Estimates, from a fitted model

Columns: ML-estimated elastic constant C11 [GPa]; ML-estimated bulk modulus [GPa]; ML-estimated Debye temperature Θ_D [K]
Nb0.29Mo0.71 is 400 240 410
Ni0.98N0.02 is 260 190 460
LaSi4Ir12 is 390 270 290
TmCo4Sb12 is 180 90 300
PdTe0.6Sb0.4 (P63/mmc) is 130 90 190
Mo3Sn6.5Te0.5 is 170 100 270
Eu0.95Ca0.05 is 20 12 120
Mn0.57Fe0.43 is 160 120 430